Cr2PtMnO8 (Cmmm, No. 65) by ML-r2SCAN+U -> unscreened plasma frequency 1.54 eV
AuBe4Sc2 (I213, No. 199) by ML-DFT-r2SCAN -> unscreened plasma frequency 2.84 eV